Output of a DFT surrogate (not calculations).

BeSnAs$_{2}$ in I-42d, #122, substitutional Ga on the Sn site by ML-r2SCAN with HSE06 band edges (remark: further charges may be stable) → transition level above valence band (+1/0) 0.0 eV
C2/c Y2MoO6(010) on Fm-3m ZnS(100) by ML-r2SCAN+rVV10 with HSE06 band edges → valence offset (film less substrate) -1.8 eV
Zn$_{8}$Zr$_{7}$ReN$_{16}$ in P1, #1 by ML-r²SCAN → bulk modulus 160 GPa
interface between Ti$_{3}$Pd$_{5}$ and c-BN(001) by ML-r²SCAN → interface energy 3.0 J/m²
P2/c InTaO$_{4}$(110) grown on I4/m Ga$_{2}$Te$_{5}$(100) by ML-r2SCAN+rVV10 (remark: this method failed a lab check) → work of separation 0.3 J/m²
amorphous aluminum strontium oxide (Sr/(Al+Sr) = 0.06) by ML-r2SCAN+rVV10 (remark: a learned potential made the glass) → Young's modulus 146 GPa
CdSe in F-43m by ML-r2SCANh → static dielectric constant 10
Li5Mn2O8 in Pm by ML-r2SCAN+U → estimated band gap 0.2 eV